Properties predicted by machine learning for real and hypothetical materials (not calculations):

| Compound | Space group | Method | Remark | Predicted a_V (lowest direct gap) [eV] |
|---|---|---|---|---|
| Sr6Zr2Se6S5 | C2/m | ML-r2SCAN+rVV10 | - | 1.4 |
| ordered Cs0.5K0.5HoW2O8 | C2 | ML-r2SCAN | 4f levels left out | 0.0 |
| SrHg3Se6 (strontium mercury selenide) | Cmc21 | ML-r2SCAN+rVV10 | - | 0.4 |
| IrSe6Cl3 | R-3c | ML-r2SCAN+rVV10 | - | 1.0 |
| Ba2AgScO4 (barium silver scandium oxide) | P4/mmm | ML-r2SCAN | - | -0.5 |
| Co3SeF7 | P3m1 | ML-r2SCAN+rVV10 | - | 0.6 |
| nickel iodide | R-3m | ML-r2SCAN+U+rVV10 | - | 0.3 |
| LiNiBO3 | P-6 | ML-r2SCAN | - | -1.2 |